Predictions of a model fitted to DFT (not simulated directly).

| formula | space group | theory | result |
|---|---|---|---|
| RaVSi₂O₇ | I4/mmm | ML-r²SCAN+U | estimated band gap 2.45 eV |
| Mn2Ir | Cmmm | ML-DFT-r2SCAN | plasma frequency 3.36 eV |
| Ba₇Ag₄Bi₇Sb₂P₂ | P1 | ML-r²SCAN+rVV10 | bulk modulus 40.0 GPa |
| La₅SmPt₂ | I4/mcm | ML-DFT-r2SCAN | plasma frequency 2.12 eV |